A machine-learned model estimated all of the following values to approximate the stated functional; they are not calculations or measurements. Some random noise has been added.

As for AlN with substitutional C on the N site sitting right next to one Ga atom in place of a host Al atom, the pair dissociation energy (energy needed to split the neutral pair into isolated neutral defects) with surrogate HSE06 comes out at 0.8 eV.
The surrogate HSE06 prediction for the binding energy (separated minus paired, all defects neutral) of interstitial Zn in the first coordination shell of the Li_Ga substitutional defect in zinc-blende GaAs is 3.6 eV.
Applied to the nearest-neighbour configuration of Bi occupying one In site and the Au interstitial in In2O3 (Ia-3), surrogate HSE06 gives the binding energy (energy released when two neutral defects form a neutral pair) as about 1.7 eV.
Our surrogate r2SCAN estimate of the interface segregation energy (referenced to the dopant inside the semiconductor, negative if the best interface site attracts it) for substitutional Be at the plane of contact between ScCu and Si(001) (remark: an idealized interface) is -2.1 eV.
Within the surrogate r2SCAN approximation, the relaxed work of adhesion for the Ni(111)/ZrN(110) (rock salt structure) stack with a sheet density of 3.4e14 C atoms per cm² between the layers (remark: not checked against measurements) takes the value 3.8 J/m2.
Density functional theory with surrogate HSE06 puts the neutral binding energy (referenced to the two isolated neutral defects, positive if pairing is favoured) for a pair of adjacent defects in Al2O3 (C2/m) comprising the Ta_i defect and Al at an interstitial site at -0.30 eV.
Note on Sn substituting for Ge at the interface of GdSi on Ge(110) (remark: an idealized interface): interface segregation energy (referenced to the dopant inside the semiconductor, negative if the best interface site attracts it) with surrogate r2SCAN is about -0.9 eV.
Our surrogate HSE06 estimate of the neutral complex binding energy for B on the Ge sublattice and Hf at an interstitial site side by side in SiGe is about 1.4 eV.
